Machine-learning estimates, not calculations

TiB2(10-12)/Mo3B2(100) interface
functional: ML-r2SCAN+rVV10
interface separation energy: 4.95 J/m2

Bi(0001)/CuGaS2(110) interface
functional: ML-r2SCAN+rVV10
remark: this method failed a lab check: work of separation
interface separation energy: 0.38 J/m2

Ru7B3(10-10)/ZrS(001) interface
functional: ML-r2SCAN+rVV10
interface separation energy: 2.49 J/m2

HfO2(001) (baddeleyite structure) covered by Au(111)
functional: ML-r2SCAN+rVV10
remark: this method failed a lab check: a work of adhesion's change between two substrates
work of interfacial separation per unit area: 0.83 J/m2